| crystal | theory | remark | electron barrier from the first layer into the second [eV] |
|---|---|---|---|
| Si0.46875Ge0.53125/AlAs0.5P0.5 on GaAs(001) | ML-HSE06 + spin-orbit coupling | this method failed a lab check | -0.04 |
| AlxGa1−xSb (x = 0.875)/InAs heterojunction, strained to AlSb (001) | ML-HSE06 + spin-orbit coupling | this method failed a lab check | -1.45 |